# Properties predicted by machine learning for materials that may not exist (not simulated directly)

formula & symmetry & case & theory & specific surface energy [J m-2] \\
\hline
CuAs3O8 & P-1 & (102) surface & ML-r2SCAN & 0.4 \\